Surrogate-model predictions

| Compound | Space group | Case | Theory | E_b (positive means attraction) for Re_{Hf}⁰ + Y_{Hf}⁻ -> (Re_{Hf}–Y_{Hf})⁻ [eV] |
|---|---|---|---|---|
| monoclinic HfO₂ | #14 | rhenium–yttrium complex (Re_{Hf}–Y_{Hf}) | ML-estimated HSE06 | 0.08 |